Q: What does ML-r2SCAN give for NbZrCSb (P-6m2, No. 187)?
A: The DOS at the Fermi level is 0.35 per eV per atom.

Task: estimate the ML-r²SCAN+U result for Pd2CuNa2O6 (C2/m, No. 12).
Answer: paramagnetic Curie–Weiss temperature 0 K